Estimates, from a fitted model

Table. ML-estimated workfunction [electron volts].
La0.14Sr0.86B6 | 2.85
LiHf₁₅ | 3.97
SnCdS₂ | 4.77
AgSnAsS3 | 5.38
HfSe₁.₃S₀.₇ | 5.35
SnZr₂Se₆ | 5.42
K₅Zn₄Sn₅H₄Se₁₇N (I4̄m2, #119) | 4.73
ZnSb₂S₄ | 5.19
LuFe₆ | 3.92
Co₅Ga₄ | 4.58
Tl₂CdSiH₅Br₃ | 4.53
GaPSe₄ | 5.26
YBi₂ | 4.15
La₀.₉₅Pr₀.₀₅B₅.₈₆ | 2.80
PdAl₄ | 4.28
BaAs₆ | 4.07
Cr1.95Yb0.05Te3 (P-31c) | 5.22
BiTe₃ (Cmcm, #63) | 4.83
CaSi₀.₃₅₁₆B₅.₅₀₈₄ (Pm3̄m, #221) | 3.13
YCdAgS₃ | 4.85
Ge₀.₉₇As₀.₀₃ | 4.76
Ga3Se4 (C2/m) | 4.81
CaCuSeF | 4.72
Zn₀.₉Fe₀.₁ (P6₃/mmc, #194) | 4.35
Ta9Co2Pd3S22 | 5.43
Cr₀.₉Ti₀.₁ | 4.57
CuBi2O3.8S0.2 | 5.38
Tl₀.₇Cd₀.₃ | 3.80
Mn₀.₅Kr₀.₅ | 3.53
ZrMnSb₂ (P3̄m1, #164) | 4.39
Yb₂Ni₃Au₆ | 4.20
Sc₅SiSe₅ | 4.01